Machine-learning estimates, not calculations

At the estimated r2SCAN+rVV10 level, Fm-3m TaC(100) on Pm-3m BaMoO3(110) shows a work of separation of 1.17 J/m².

At the estimated r2SCAN+rVV10 level, Bi3Se4(0001) covered by Nb5N6(0001) shows a work of separation of 1.8 J/m².

According to estimated r2SCAN+rVV10, hexagonal GaN(11-20) covered by LaCuO3(01-12) (remark: this method failed a lab check: work of separation) has a work of separation of 2.9 J/m².

At the estimated r2SCAN+rVV10 level, B(10-11) covered by V(110) (remark: this method failed a lab check: work of separation) shows a work of separation of 5.19 J/m².

At the estimated r2SCAN+rVV10 level, Ca3SnO(110) covered by LiZnN(110) shows a work of separation of 1.38 J/m².

At the estimated r2SCAN+rVV10 level, a Pb(111)/K-ended KMgF3(001) stack (remark: this method failed a lab check: a work of adhesion's change between two substrates) shows a work of separation of 0.23 J/m².

At the estimated r2SCAN+rVV10 level, Zn3Mo2O9(101) covered by TiSi2(001) [Cmcm] (remark: this method failed a lab check: work of separation) shows a work of separation of 0.93 J/m².

According to estimated r2SCAN+rVV10, Pnma IrGe(101) on P63/mmc Nb4AlC3(0001) has a work of separation of 4.48 J/m².

According to estimated r2SCAN+rVV10, an Ag(111)/brookite-type TiO2(110) stack (remark: this method failed a lab check: a work of adhesion's change between two substrates) has a work of separation of 0.71 J/m².

According to estimated r2SCAN+rVV10, InS(100) covered by MoP2(111) (remark: this method failed a lab check: work of separation) has a work of separation of 0.56 J/m².

At the estimated r2SCAN+rVV10 level, P-3m1 Co2AlSi2(11-20) on R-3m RbLaSe2(10-14) (remark: this method failed a lab check: work of separation) shows a work of separation of 0.82 J/m².

At the estimated r2SCAN+rVV10 level, Cmc21 Si2N2O(100) on I4/mmm RbAgO(101) shows a work of separation of 0.77 J/m².

At the estimated r2SCAN+rVV10 level, P-3m1 CaMg2Bi2(10-11) on C2/c SnNb2O6(100) shows a work of separation of 0.61 J/m².

According to estimated r2SCAN+rVV10, Fm-3m Mg2Si(110) on F-43m SiC(100) has a work of separation of 3.28 J/m².

According to estimated r2SCAN+rVV10, cubic ZrO2(111) covered by Nb6C5(11-1) (remark: this method failed a lab check: work of separation) has a work of separation of 1.92 J/m².

At the estimated r2SCAN+rVV10 level, hexagonal NbN(10-11) covered by MgAg(110) shows a work of separation of 2.53 J/m².

At the estimated r2SCAN+rVV10 level, SrZn2As2(10-11) covered by Ag2BaS2(10-11) shows a work of separation of 0.97 J/m².

According to estimated r2SCAN+rVV10, Ni3Sn4(100) covered by fcc Co(110) has a work of separation of 3.42 J/m².

According to estimated r2SCAN+rVV10, NaLuS2(10-14) covered by Cu2ZnSnS4(100) has a work of separation of 0.41 J/m².

At the estimated r2SCAN+rVV10 level, Pnma NiGe(101) on Pnma Ni3B(001) shows a work of separation of 3.71 J/m².

At the estimated r2SCAN+rVV10 level, a Zn(0001)/YAlO3(010) stack (remark: this method failed a lab check: a work of adhesion's change between two substrates) shows a work of separation of 1.34 J/m².

According to estimated r2SCAN+rVV10, a Be(0001)/WO3(010) stack (remark: this method failed a lab check: a work of adhesion's change between two substrates) has a work of separation of 1.58 J/m².

According to estimated r2SCAN+rVV10, a Na(110)/Pd2Si(11−21) stack (remark: this method has passed no lab check, and failed one on pairs that react) has a work of separation of 1.47 J/m².

According to estimated r2SCAN+rVV10, Im-3m Li(111) on Pm-3m CsCl(100) (remark: this method failed a lab check: work of separation) has a work of separation of 0.41 J/m².